Surrogate-model predictions for known or invented materials (not first-principles results):

When Fddd TiSi2(001) on Amm2 KNbO3(100) is calculated with ML-r2SCAN+rVV10 with HSE06 band edges (remark: this method failed a lab check), the electron barrier is 0.0 eV.